the silver(100)–platinum disulfide monolayer interface was studied in ML-r²SCAN+rVV10 with HSE06 band edges (remark: this method failed a lab check), where its Schottky barrier height for electrons equals 0.82 eV.

Within an ML model of a dielectric-dependent hybrid+SOC, β-Al1.25In0.25Ga0.5O3/β-Al1.5In0.5O3 on β-Al1.25In0.25Ga0.5O3(−201) (remark: this method failed a lab check) is found to have a valence band discontinuity ΔEv (positive if higher in β-Al1.25In0.25Ga0.5O3) of -0.10 eV.

non-crystalline (Y0.63B0.21La0.16)2O3 was studied in ML-r²SCAN+rVV10 (remark: a learned potential made the glass), where its ΔE_form equals -3.62 eV atom⁻¹.

tetragonal CeHfO4 (I4_1/amd, No. 141) was studied in ML-r2SCAN, where its G equals 74 GPa.